ML-DFT (r2SCAN) gives a neutral Ta vacancy in TaRu3 (P-6m2) (Ta-rich) a ΔE<sub>f</sub> of 2.67 eV. ML-DFT (r2SCAN) predicts that the neutral V<sub>Se</sub> defect in Se (Fm-3m) (at the Se-rich extreme) has a ΔE<sub>f</sub> of 0.02 eV. ML-DFT (r2SCAN) predicts that the neutral V<sub>Au</sub> defect in L12 AuNi<sub>3</sub> (at the Au-rich extreme) has a ΔE<sub>f</sub> of 1.64 eV. ML-DFT (r2SCAN) predicts that the neutral V<sub>N</sub> defect in strontium cobalt nitride (SrCoN<sub>3</sub>) (C2/m) (at the N-rich extreme) has a ΔE<sub>f</sub> of 0.79 eV. ML-r²SCAN+rVV10 predicts that the neutral V<sub>Se</sub> defect in sodium magnesium tin selenide (Na<sub>2</sub>MgSn<sub>2</sub>Se<sub>6</sub>) (C2/m) (at the Se-rich extreme) has a ΔE<sub>f</sub> of 1.88 eV. ML-DFT (r2SCAN) predicts that the neutral V<sub>Ru</sub> defect in ruthenium zinc silicide (Ru<sub>3</sub>ZnSi<sub>2</sub>) (P4/mmm) (at the Ru-rich extreme) has a ΔE<sub>f</sub> of 1.35 eV. ML-DFT (r2SCAN) predicts that a neutral O vacancy in Tb(OH)2Cl (P21/m) (O-rich) has a ΔE<sub>f</sub> of 4.31 eV. ML-DFT (r2SCAN) predicts that the neutral V<sub>Nb</sub> defect in intermetallic Nb<sub>4</sub>PtMo<sub>3</sub> (P6<sub>3</sub>/mmc) (at the Nb-rich extreme) has a ΔE<sub>f</sub> of 2.77 eV. ML-DFT (r2SCAN) gives the neutral V<sub>N</sub> defect in strontium cobalt nitride (Sr<sub>5</sub>Co<sub>4</sub>N<sub>5</sub>) (Pmmm) (at the N-rich extreme) a ΔE<sub>f</sub> of 2.65 eV. ML-DFT (r2SCAN) predicts that the neutral V<sub>N</sub> defect in zirconium molybdenum nitride (Zr<sub>2</sub>MoN) (Immm) (at the N-rich extreme) has a ΔE<sub>f</sub> of 4.07 eV. ML-DFT (r2SCAN) gives the neutral V<sub>Se</sub> defect in GeSe (Pmna) (at the Se-rich extreme) a ΔE<sub>f</sub> of 2.31 eV. ML-r²SCAN+rVV10 predicts that the neutral V<sub>S</sub> defect in nickel aluminum sulfide (NiAl<sub>2</sub>S<sub>4</sub>) (P4<sub>1</sub>22) (at the S-rich extreme) has a ΔE<sub>f</sub> of 3.46 eV. ML-DFT (r2SCAN) gives the neutral V<sub>Se</sub> defect in In<sub>4</sub>Ge<sub>2</sub>S<sub>7</sub>Se<sub>3</sub> (I4<sub>1</sub>/amd) (at the Se-rich extreme) a ΔE<sub>f</sub> of 1.41 eV. ML-DFT (r2SCAN) gives a neutral Na vacancy in Na2HgSe2 (P21/c) (Na-rich) a ΔE<sub>f</sub> of 3.11 eV. ML-DFT (r2SCAN) gives the neutral V<sub>Sr</sub> defect in strontium calcium gallium oxide (SrCaGa<sub>4</sub>O<sub>8</sub>) (Imm2) (at the Sr-rich extreme) a ΔE<sub>f</sub> of 10.79 eV. ML-DFT (r2SCAN) predicts that a neutral Ni vacancy in Ni3Cr (Pm-3m) (Ni-rich) has a ΔE<sub>f</sub> of 1.77 eV. ML-DFT (r2SCAN) predicts that the neutral V<sub>Si</sub> defect in hafnium tantalum beryllium silicide (HfTaBeSi) (P2<sub>1</sub>/m) (at the Si-rich extreme) has a ΔE<sub>f</sub> of 4.06 eV. ML-r²SCAN+rVV10 predicts that the neutral V<sub>Fe</sub> defect in FeSb<sub>2</sub>S<sub>4</sub> (Pnma) (at the Fe-rich extreme) has a ΔE<sub>f</sub> of 0.91 eV. ML-DFT (r2SCAN) predicts that the neutral V<sub>Li</sub> defect in Au<sub>2</sub>TlLi<sub>2</sub>RbSe<sub>6</sub> (P-42m) (at the Li-rich extreme) has a ΔE<sub>f</sub> of 2.98 eV. ML-DFT (r2SCAN) gives a neutral Ca vacancy in Ca4RhO6 (I4mm) (Ca-rich) a ΔE<sub>f</sub> of 6.58 eV. ML-r²SCAN+rVV10 gives the neutral V<sub>Cs</sub> defect in Mg<sub>5</sub>Pb<sub>5</sub>Cs<sub>8</sub>Li<sub>2</sub>S<sub>20</sub> (C2) (at the Cs-rich extreme) a ΔE<sub>f</sub> of 3.96 eV. ML-DFT (r2SCAN) gives the neutral V<sub>Al</sub> defect in intermetallic MnCo<sub>7</sub>Al<sub>6</sub> (R-3) (at the Al-rich extreme) a ΔE<sub>f</sub> of 3.29 eV. ML-DFT (r2SCAN) predicts that the neutral V<sub>O</sub> defect in copper molybdenum oxide (Cu<sub>3</sub>Mo<sub>4</sub>O<sub>12</sub>) (Im-3) (at the O-rich extreme) has a ΔE<sub>f</sub> of 4.59 eV. ML-DFT (r2SCAN) gives the neutral V<sub>O</sub> defect in lithium yttrium tungsten oxide (LiYW<sub>2</sub>O<sub>8</sub>) (Cmcm) (at the O-rich extreme) a ΔE<sub>f</sub> of 5.16 eV.